Predictions of a model fitted to DFT for materials that may not exist (not simulated directly):

Sr2La4Al3Pt4 [P2/c], (100) facet
functional: ML-r2SCAN meta-GGA
γ_surf: 0.76 J m-2

Cs2PdBrClF2 [P-1]
functional: ML-HSE06 hybrid DFT
predicted band gap: 3.34 eV

SrSnO3 [I4/mcm], (100) surface, from the bulk band edges
functional: ML-r2SCAN meta-GGA
E_vac − E_VBM: 6.86 eV

La19Sb12Te2P5 [Pmmn]
functional: ML-r2SCAN meta-GGA
electrical resistivity at 300 K: 68 micro-ohm cm

Sr3Sb2S6 [P-1]
functional: ML-r2SCAN meta-GGA
K0: 28.8 GPa

Pa5Zn [C2/m], (310) surface
functional: ML-r2SCAN meta-GGA
γ_surf: 1.51 J m-2

Bi3V–alumina interface
functional: ML-r2SCAN meta-GGA
remark: a learned potential made the glass; this method failed a lab check
effective metal work function: 4.34 eV

Ru3Si–alumina interface, with 4.5 O/nm² at the interface
functional: ML-r2SCAN meta-GGA
remark: a learned potential made the glass; this method failed a lab check
effective metal work function: 5.24 eV

Mn2Ga9 [P21/c]
functional: ML-r2SCAN meta-GGA
shear modulus μ: 41.8 GPa

LaNi3CuAl [P2/m]
functional: ML-r2SCAN meta-GGA
formation energy from the elements: -0.39 eV/atom

Pt2Si on Ge(110)
functional: ML-r2SCAN with HSE06 band edges
remark: this method failed a lab check
barrier height ΦBn: 0.63 eV

cubic yttrium hexaboride (110)/orthorhombic lanthanum lutetium oxide (100)
functional: ML-r2SCAN+rVV10 with HSE06 band edges
remark: this method failed a lab check
barrier height ΦBn: 3.01 eV

KLiHfCl6 [P-31c]
functional: ML-HSE06 hybrid DFT
predicted band gap: 5.81 eV

platinum monoxide [C2/m]
functional: ML-r2SCAN+U
K0: 158 GPa

Pm-3m LaPd3(100) on R-3m CuAlO2(01-12)
functional: ML-r2SCAN+rVV10 with HSE06 band edges
remark: this method failed a lab check
barrier height ΦBn: 1.62 eV

cubic niobium(110)/cubic rubidium oxide (111)
functional: ML-r2SCAN+rVV10 with HSE06 band edges
remark: this method failed a lab check
barrier height ΦBn: 2.08 eV